Estimates for ideal, clean interfaces

With ML-estimated r2SCAN+rVV10, we obtain for Pb(111) on WSi2(101) (molybdenum disilicide structure) (remark: this method has passed no lab check, and failed one on pairs that react) a work of separation of 1.45 J m⁻². With ML-estimated r2SCAN+rVV10, we obtain for trigonal SnS2(0001)/orthorhombic LiC(101) a work of separation of 0.37 J m⁻².